Estimated by a model fitted to DFT

| Formula | Theory | Work of separation [J/m²] |
|---|---|---|
| Pm-3n Nb3Te(100) on R-3m PdCoO2(0001) | estimated r2SCAN+rVV10 | 4.8 |
| TiIr3 (100) (Pm-3m) deposited on Sn (110) (I41/amd) | estimated r2SCAN+rVV10 | 3.39 |